These calculated values have been blurred a little, so none is exact.

Evaluating the metastable transition level above valence band (0/-1) for a complex of a Lu-for-Hf substitution and the Cu interstitial in m-hafnia with approximate r²SCAN gives 4.55 eV.
The metastable transition level above valence band (+1/0) for In on Cd's site next to a vacancy of Cd in zinc-blende CdTe (F-43m), according to approximate HSE, is about 0.68 eV.
In approximate r²SCAN, the metastable transition level above valence band (-3/-4) associated with a complex of an Al-for-Zr substitution and a Ga-for-Hf substitution in HZO (Pc, ordered alloy) (remark: some electrons of Al_Zr–Ga_Hf(-4) may be the host's own; the host may rearrange around Al_Zr–Ga_Hf(-4)) is about 4.5 eV.
Within the approximate HSE approximation, the metastable transition level above valence band (-1/-2) for a complex of the H interstitial and the H interstitial in A-type lanthana takes the value about 1.86 eV.
Checked the approximate r²SCAN metastable transition level above valence band (+1/0) for a complex of a N vacancy and the H interstitial in disilicon dinitride oxide (Cmc21) (remark: v_N–H_i(0) can rearrange into a lower defect; v_N–H_i can rearrange into a lower defect) and got 1.0 eV.
In the approximate HSE description of N on O's site next to N on O's site in HfSiO4 (I41/amd), the metastable transition level above valence band (0/-1) is 3.8 eV.
Using approximate HSE, we find that the metastable transition level above valence band (-3/-4) for a complex of a Ca-for-Hf substitution and a Mg-for-Hf substitution in monoclinic hafnia (remark: Ca_Hf–Mg_Hf(-4) may not be converged) is 1.78 eV.
The approximate PBE0 result for the metastable transition level above valence band (+3/+2) of C on N's site next to Si on N's site in β-Si3N4 (P63/m) (remark: the host may rearrange around C_N–Si_N(+2)) is about 0.89 eV.
The approximate r²SCAN number for the metastable transition level above valence band (+1/0) of As on C's site next to As on C's site in C (Fd-3m) (remark: As_C–As_C(0) has rearranged away from the named sites; the host may rearrange around As_C–As_C(0); As_C–As_C(0) may not be converged) is 1.24 eV.
The metastable transition level above valence band (+1/0) obtained with approximate HSE for the H interstitial in h-boron nitride (P63/mmc) is about 3.77 eV.
With approximate HSE, the metastable transition level above valence band (0/-1) for N on O's site next to interstitial F in monoclinic HfO2 (P21/c) (remark: N_O–F_i(0) can rearrange into a lower defect; N_O–F_i can rearrange into a lower defect) is 2.9 eV.
In this work, the metastable transition level above valence band (+1/0) for Nb on Ti's site next to a vacancy of Ti in tetragonal SrTiO3 (I4/mcm) (remark: sensitive to the host's soft mode; the perfect host can distort, which the reference lacks; the host may rearrange around Nb_Ti–v_Ti(+1); the host may rearrange around Nb_Ti–v_Ti(0); Nb_Ti–v_Ti can rearrange into a lower defect) at the approximate HSE level is about 1.17 eV.
[approximate r²SCAN] The metastable transition level above valence band (-3/-4) for a complex of a P-for-Si substitution and a P-for-Si substitution in zircon-type ZrSiO4 (remark: some electrons of P_Si–P_Si(-4) may be the host's own; P_Si–P_Si(-4) may not be converged) is 5.1 eV.
Turning to a complex of a F-for-O substitution and the H interstitial in hafnium silicate (I41/amd), the approximate r²SCAN metastable transition level above valence band (+2/+1) amounts to about 4.2 eV.
The approximate r²SCAN number for the metastable transition level above valence band (-3/-4) of a complex of a Ti-for-Hf substitution and the H interstitial in hafnia (Pca21) is 5.64 eV.
Turning to a complex of a substitutional N atom and a substitutional Pt atom in diamond cubic silicon (Fd-3m) (remark: N_Si–Pt_Si(-1) has rearranged away from the named sites), the approximate HSE metastable transition level above valence band (0/-1) amounts to -0.03 eV.
[approximate PBE0] The metastable transition level above valence band (0/-1) for the H interstitial in α-aluminum oxide is 4.75 eV.
For a complex of a Ge-for-Ga substitution and an O vacancy in β-gallium(III) oxide (C2/m), the metastable transition level above valence band (+2/+1) expected from approximate HSE is 1.43 eV.
